# Estimates from a network trained on simulations for possibly hypothetical materials

Task: estimate the ML-r2SCAN+U+rVV10 result for monoclinic KNaMnCl₄ [P2₁].
Answer: CBM effective mass 1.84 mₑ

Q: What does ML-r2SCAN+rVV10 give for PtSeS [R-3m]?
A: The CBM effective mass is 0.39 mₑ.

Q: What does ML-r2SCAN+rVV10 give for MgBeS4O14 [P4/n]?
A: The CBM effective mass is 0.61 mₑ.

Task: estimate the ML-HSE06 with spin-orbit coupling where it matters, over all directions result for MgMn2ZnTe4 [P21] (carriers: electrons).
Answer: CBM effective mass 1.57 mₑ

Q: What does ML-DFT-r2SCAN give for tetragonal TlInGa₂Se₄ [I422]?
A: The CBM effective mass is 0.31 mₑ.

Task: estimate the ML-DFT-r2SCAN result for Sr3CuPtO6 [P-1].
Answer: CBM effective mass 17.4 mₑ

Q: What does ML-DFT-r2SCAN give for rhombohedral SrGaS₃ [R3m]?
A: The CBM effective mass is 0.52 mₑ.

Q: What does ML-r2SCAN+U give for Ni5(SbO4)4 [P-1]?
A: The CBM effective mass is 6.1 mₑ.

Q: What does ML-r2SCAN+rVV10 give for trigonal CaI₂·6H₂O [P321]?
A: The CBM effective mass is 0.39 mₑ.

Q: What does ML-r2SCAN+rVV10 give for tetragonal Mg₂HgCdS₄ [I4̄]?
A: The CBM effective mass is 0.244 mₑ.

Task: estimate the ML-DFT-r2SCAN result for cubic RaAgF₅ [P2₁3].
Answer: CBM effective mass 18.0 mₑ

Task: estimate the ML-r2SCAN+rVV10 result for triclinic B₂₈H₂₄O₆ [P1̄].
Answer: CBM effective mass 6.4 mₑ

Task: estimate the ML-r2SCAN+rVV10 result for B6P6H10 [C2/c].
Answer: CBM effective mass 1.44 mₑ

Q: What does ML-DFT-r2SCAN give for rhombohedral Sm₃GeN₃ [R3̄]?
A: The CBM effective mass is 0.55 mₑ.

Q: What does ML-r2SCAN+rVV10 give for triclinic Mg₉Ag₃Ge₂P₉PdO₃₆ [P1]?
A: The CBM effective mass is 17.0 mₑ.

Task: estimate the ML-DFT-r2SCAN result for trigonal Sr₆N₃H₂Cl [P3̄m1].
Answer: CBM effective mass 0.95 mₑ